Every entry in this file is a machine-learned estimate of what the listed functional would return, not a calculated or measured result. Some random noise has been added.

Going by surrogate r²SCAN, the work of separation (relaxed separated slabs minus the joined interface, per unit area, with the impurity on its preferred side) for a film of Ag(001) on HfGeO₄(001) (scheelite structure) with 4.3 atoms/nm² of Mg at the interface (remark: not checked against measurements) should be about 1.1 J/m^2.
Surrogate r²SCAN relaxed work of adhesion for the interface between W(110) and La₂SiO₅(1̄01) (X1 oxyorthosilicate structure) containing an amount of Cl equivalent to 1/2 ML (remark: not checked against measurements): about 0.2 J/m^2.
Next is the Cu(111)/MoO₂(100) (tugarinovite structure) interface after the addition of an amount of B equivalent to 0.60 ML (remark: not checked against measurements), where surrogate r²SCAN puts the work of separation (relaxed separated slabs minus the joined interface, per unit area, with the impurity on its preferred side) at 2.05 J/m^2.
The surrogate r²SCAN result for the separation energy per unit area (after relaxation, impurity kept on the side that minimizes the energy) of the Co(0001)/N-terminated MoN(112̄0) (δ-MoN structure) junction incorporating 7.2e14 atoms/cm² of B (remark: not checked against measurements) is 2.1 J/m^2.
The table lists the surrogate r2SCAN+rVV10 work of separation (relaxed separated slabs minus the joined interface, per unit area, with the impurity on its preferred side) for Al(111) deposited over O at a coverage of 1.38 ML on MoO₂(010) (tugarinovite structure) (remark: this method has passed no lab check, and failed one on pairs that react) as 3.55 J/m^2.
Result for the NiAl(110)/TiO2-terminated SrTiO₃(001) (cubic perovskite structure) stack with S at 1/3 monolayer coverage between the layers (remark: not checked against measurements), surrogate r²SCAN level, work of adhesion (energy per area to part the interface into relaxed surfaces, leaving the impurity where the energy is lower): 0.21 J/m^2.
Within the surrogate r²SCAN approximation, the relaxed work of separation (impurity left on the energetically preferred surface) for an interface holding Zr at 1/4 monolayer coverage between Rh(111) and Pt-terminated PtCoO₂(0001) (delafossite structure) (remark: not checked against measurements) takes the value about 4.0 J/m^2.
Note on Sn(100) in contact with ZnAl₂O₄(001) (spinel structure) across an interface containing 1.4e15 atoms/cm² of C (remark: not checked against measurements): relaxed separation energy per unit area with surrogate r²SCAN is about 0.4 J/m^2.
Here the relaxed separation energy per unit area for the Sc(0001)/W₂C(111) (ζ-Fe2N structure) interface with an amount of Zr equivalent to 0.71 ML (remark: this method has passed no lab check, and failed one on pairs that react) is given by surrogate r2SCAN+rVV10 as 3.3 J/m^2.
For the Ta(110)/N-terminated Ta₂N(112̄1) (ε-Fe2N structure) interface with a sheet density of 3.9e14 O atoms per cm² (remark: not checked against measurements), the relaxed adhesion energy (work per area to split the interface, minimized over which surface keeps the impurity) at the surrogate r²SCAN level of theory is 2.5 J/m^2.
For the relaxed separation work (lower of the values for leaving the impurity on the film or on the substrate) of Mg(0001)/CaF₂(111) (fluorite structure) with a sheet density of 1.3e15 B atoms per cm² between film and substrate (remark: this method failed a lab check: a work of adhesion's change between two substrates), surrogate r2SCAN+rVV10 yields about 0.4 J/m^2.
System: the K(110)/Ta₂C(011̄1) (anti-CdI2 structure) interface after the addition of H at 1.83 monolayer coverage (remark: this method has passed no lab check, and failed one on pairs that react); functional: surrogate r2SCAN+rVV10; impurity-modified work of separation: about 1.32 J/m^2.
The surrogate r²SCAN functional places the work of separation for Al(111)/VB(101) (CrB structure) with 9.6 atoms/nm² of Cl between film and substrate (remark: not checked against measurements) at 0.13 J/m^2.
Going by surrogate r²SCAN, the relaxed film-substrate work of separation for B-terminated HfB₂(0001) (aluminium diboride structure) covered first with 5.0e14 Cl atoms per square centimetre and then with Ru(0001) (remark: not checked against measurements) should be about 0.1 J/m^2.
